ML estimates for known or invented materials (not calculations)

formula	space group	method	estimated E_g [eV]
WYb₂NiO₆	R3, rhombohedral	ML-r2SCAN+U	0.00
Bi₆La₁₂Te₇Se	I4̄, tetragonal	ML-r2SCAN+rVV10	0.00
SiB3Pt19	Pm-3m	ML-r2SCANh	0.00
Ga₃CuYb	C2/m, monoclinic	ML-DFT-r2SCAN	0.00
CoRb₂F₄	I4/mmm, tetragonal	ML-r2SCAN+U+rVV10	3.95
TiCdSe₃	P3̄1m, trigonal	ML-DFT-r2SCAN	0.18
CsAgCuVTe4	Pna21	ML-r2SCAN+rVV10	0.62
NaYGaSbO6	Pc	ML-DFT-r2SCAN	3.40
Y4RhSe2S	Pmm2	ML-r2SCAN+rVV10	0.00
Pd₃Ag₆Cu₂Sc	P4/mmm, tetragonal	ML-DFT-r2SCAN	0.00
BiK₂Ca	Pmmn, orthorhombic	ML-r2SCAN+rVV10	0.00
Y6In2Zn	P-62m	ML-DFT-r2SCAN	0.00
SrTh2C9	C2/m	ML-r2SCAN+rVV10	0.00
Ni₂Co₆Ti₉Ge₃Te₁₂	R3̄, rhombohedral	ML-DFT-r2SCAN	0.09
AlCa₆S₂Cl₂F₁₀	Cmme, orthorhombic	ML-DFT-r2SCAN	1.53
Cd2Sb2O7	Fd-3m	ML-r2SCAN0	3.55